Estimated by a model fitted to DFT

α-Al2O3, single Co interstitial paired with the O monovacancy at nearest-neighbour distance by ML-estimated HSE06 -> binding energy (positive if they attract) (v_O(-2) + Co_i(-1) → v_O–Co_i(-3)) 2.35 eV
HfO2 [Pca21], Lu_Hf substitutional defect and a single Lu atom replacing Hf on neighbouring sites by surrogate HSE06 -> association energy for Lu_Hf(0) + Lu_Hf(0) → Lu_Hf–Lu_Hf(0) 0.73 eV